Estimated by a model fitted to DFT

Fm-3m K2O(111) on C2/m Y2Si2O7(110) by ML-estimated r2SCAN+rVV10 -> interfacial work of separation 0.76 J/m²